Surrogate-model predictions (not calculations)

ML-RPBE run on Pd₅Te₂ (space group C2/m), (201̄) slab finished: hydrogen adsorption energy calculated with the RPBE functional = -0.1 eV
ML-r2SCAN+rVV10 run on HoNiSb(110)/BAs(110) interface (remark: this method failed a lab check) finished: ideal work of separation = 1.8 J m-2